# ML estimates for materials that may not exist (not first-principles results)

Nb2VPd9 in P4/mmm; ML-DFT-r2SCAN; plasma energy ħω_p: 2.4 eV
Nb4V15Mo16W5 in P4; ML-DFT-r2SCAN; plasma energy ħω_p: 5.9 eV